tetragonal RuCoLaGe2 [I-4m2] was studied in ML-r²SCAN, where its imaginary part of the dielectric constant due to interband transitions at 2 eV equals 15.
Within ML-r²SCAN, hexagonal ZnRhZr [P-62m] is found to have an imaginary part of the dielectric constant due to interband transitions at 2 eV of 17.
Within ML-r²SCAN, orthorhombic Ag5Mg5Sc2 [Pmmm] is found to have an imaginary part of the dielectric constant due to interband transitions at 2 eV of 11.
Within ML-r²SCAN, monoclinic Ti2Sc3MgN6 [C2/m] is found to have an imaginary part of the dielectric constant due to interband transitions at 2 eV of 1.4.
MgIn2Cu [P4/mmm] was studied in ML-r²SCAN, where its imaginary part of the dielectric constant due to interband transitions at 2 eV equals 22.
Within ML-r²SCAN, tetragonal Zn3TiMg2 [P4/mmm] is found to have an imaginary part of the dielectric constant due to interband transitions at 2 eV of 24.
Within ML-r²SCAN, tetragonal VTiSi2Sb2 [P4mm] is found to have an imaginary part of the dielectric constant due to interband transitions at 2 eV of 23.
Within ML-r²SCAN, orthorhombic BeNb [Pnma] is found to have an imaginary part of the dielectric constant due to interband transitions at 2 eV of 23.
orthorhombic W3Y2Si3 [Ibam] was studied in ML-r²SCAN, where its imaginary part of the dielectric constant due to interband transitions at 2 eV equals 21.
Within ML-r²SCAN, rhombohedral Ni4GdSi2 [R-3m] is found to have an imaginary part of the dielectric constant due to interband transitions at 2 eV of 14.
Within ML-r²SCAN, MnNiIrIn [F-43m] is found to have an imaginary part of the dielectric constant due to interband transitions at 2 eV of 16.
rhombohedral BaScB2O6 [R-3] was studied in ML-r²SCAN, where its imaginary part of the dielectric constant due to interband transitions at 2 eV equals 0.45.